Rough figures, taken from calculations and perturbed at random

Calculations on a Hf–H defect pair (Hf_In–H_i) in ZnGaInO4 (P2/m, #10) (an ordered alloy) with approximate HSE06 yield an association energy (positive = bound) for neutral pair from neutral constituents of -0.01 eV. With approximate HSE06, we obtain for a P–P defect pair (PGe–PGe) in zinc-blende SiGe (F-43m, #216) (an ordered alloy) (remark: P_Ge–P_Ge(0) can rearrange into a lower defect; P_Ge–P_Ge can rearrange into a lower defect) an association energy (positive = bound) for neutral pair from neutral constituents of -0.16 eV.